Properties predicted by machine learning for possibly hypothetical materials (not calculations).

La3NbO13Pb2Rb8 (R-3m), neutral V_O defect, O-rich
functional: ML-r2SCAN
formation energy E_f: 5.32 eV

Pt (111)/1L WSe2
functional: ML-r2SCAN+rVV10
unrelaxed work of adhesion: 0.94 J/m^2